Predictions of a model fitted to DFT for materials that may not exist (not simulated directly)

With ML-r2SCAN, we obtain for Rb4KLiGa2F12 (space group R-3m) (at 300 K) a median heat-carrier speed of 1.97 km s⁻¹.
With ML-r2SCAN, we obtain for NbRhAuMn intermetallic (space group P4mm) a R at λ = 650 nm of 57.5 %.
Calculations on amorphous zinc gallium indium tin oxide (Ga/(Zn+Ga+In+Sn) = 0.25, In/(Zn+Ga+In+Sn) = 0.19, Sn/(Zn+Ga+In+Sn) = 0.11) with ML-r2SCAN+rVV10 (remark: a learned potential made the glass) yield a bond length (mean) of 2.013 Å.
With ML-r2SCAN, we obtain for LaTaCo2SiIr3 (space group C2/m) an atomisation energy per atom of 6.53 eV/atom.
Calculations on a Cd vacancy in ordered Cd$_{0.5}$Hg$_{0.5}$Se (space group P3m1) (at the chemical potential limit most favorable to the defect) with ML-r2SCAN+rVV10 with HSE06 band edges (remark: further charges may be stable) yield a formation energy (charge +1, Fermi level at VBM) of 1.72 eV.
With ML-r2SCAN+rVV10, we obtain for Y$_{6}$Sb$_{3}$Sn$_{2}$Se (space group C2/m) a R at λ = 633 nm of 36.5 %.
Calculations on the scandium hafnium oxide Sc$_{2}$HfO$_{5}$ (space group Cmc2$_{1}$) with ML-r2SCAN with spin–orbit coupling yield a r2SCAN E$_{g}$ w/ SOC of 5.10 eV.
Calculations on Sr$_{3}$CaPd$_{3}$ intermetallic (space group Cmcm) with ML-r2SCAN yield a ρλ product along the least favorable axis of 41.1 ×10⁻¹⁶ Ω m².
With ML-r2SCAN and HSE06, we obtain for the yttrium iron scandium oxide YFeSc$_{2}$O$_{6}$ (space group P2$_{1}$) a largest electromechanical coupling k_t² of 1.54 %.
Calculations on Cs$_{3}$ScF$_{6}$ (tricesium hexafluoroscandate) (space group Fm$\bar{3}$m) with ML-r2SCAN+rVV10 yield a magnetic moment of 0.000 μB per atom.
Calculations on TiW intermetallic (space group Fd$\bar{3}$m) with ML-r2SCAN yield a largest phonon frequency in the Brillouin zone of 269 cm^-1.
With ML-r2SCAN with spin–orbit coupling, we obtain for K$_{5}$InSn$_{2}$ intermetallic (space group P2$_{1}$/m) a spin-splitting coefficient α for conduction electrons of 0.0000 eV Å.